These calculated values have been blurred a little, so none is exact

TiO2 (titania) (space group I41/amd), La_i diffusion, anatase, +3 charge state by approximate HSE06 → migration barrier within the (0 0 1) plane 1.65 eV
ZrSiO4 (space group I41/amd), Cl migration by the vacancy mechanism, zircon-type, on O's site, paired with a vacancy of O, charge +1 by approximate r2SCAN (remark: At the highest saddle the closed shell isn't the lowest electronic state) → migration barrier in all three dimensions 4.15 eV
4H-carborundum, substitutional O on the C site (O_C) by approximate HSE06 → double donor level (2+/+) above Ev 2.43 eV
β-trisilicon tetranitride (space group P63/m), Al-Hf pair (Al_Si–Hf_Si) by approximate HSE06 → acceptor level (0/−) below Ec 5.32 eV
wurtzite aluminium nitride, Ga-vacancy pair (Ga_Al–V_N) by approximate HSE06 → triple donor level (3+/2+) above Ev 1.19 eV
hexagonal lanthanum(III) oxide (space group P-3m1), Y-vacancy pair (Y_La–V_O) by approximate HSE06 → double donor level (2+/+) above Ev 3.83 eV
Y3Al5O12 (yttrium aluminum garnet) (space group Ia-3d), Ni_i diffusion, garnet, neutral by approximate r2SCAN → migration barrier in all three dimensions 0.75 eV
theta-aluminium oxide, Ga-vacancy pair (Ga_Al–V_Al) by approximate HSE06 → acceptor level (0/−) above Ev 1.26 eV
sphalerite zinc telluride, vacancy-H pair (V_Te–H_i) by approximate HSE06 (remark: v_Te–H_i can rearrange into a lower defect; v_Te can rearrange into a lower defect) → complex binding energy (neutral defects, isolated defects minus complex) 1.41 eV
zircon-type hafnium orthosilicate, vacancy-vacancy pair (V_O–V_Si) by approximate HSE06 (remark: the host may rearrange around v_O–v_Si(+1); v_O–v_Si can rearrange into a lower defect) → transition level (+/2−) above Ev 2.29 eV
baddeleyite-type hafnium dioxide, Nb-S pair (Nb_Hf–S_O) by approximate HSE06 (remark: a level of Nb_Hf–S_O may be missing) → complex binding energy (Nb_Hf[+] + S_O[2+] -> (Nb_Hf-S_O)[3+], isolated defects minus complex) -0.44 eV
beta-gallia (space group C2/m), Ca-vacancy pair (Ca_Ga–V_O) by approximate HSE06 → double donor level (2+/+) above Ev -0.12 eV